At the ML-r²SCAN+rVV10 level, bilayer MnGeS3 (remark: this method failed a lab check) shows an interfacial work of separation of 0.272 J/m2.
According to ML-r²SCAN+rVV10, Nb₃SiTe₆ in bilayer form (remark: this method failed a lab check) has an interfacial work of separation of 0.360 J/m2.
At the ML-r²SCAN+rVV10 level, bilayer Mg2Tl2Se5 (remark: this method failed a lab check) shows an interfacial work of separation of 0.284 J/m2.
According to ML-r²SCAN+rVV10, HfTe₂ in bilayer form (remark: this method failed a lab check) has an interfacial work of separation of 0.310 J/m2.
According to ML-r²SCAN+rVV10, bilayer PtI2 (remark: this method failed a lab check) has an interfacial work of separation of 0.313 J/m2.
According to ML-r²SCAN+rVV10, ThSeS in bilayer form (remark: this method failed a lab check) has an interfacial work of separation of 0.348 J/m2.
According to ML-r²SCAN+rVV10, Nb₂NiS₆ in bilayer form (remark: this method failed a lab check) has an interfacial work of separation of 0.340 J/m2.
At the ML-r²SCAN+rVV10 level, bilayer PdO2 (remark: this method failed a lab check) shows an interfacial work of separation of 0.384 J/m2.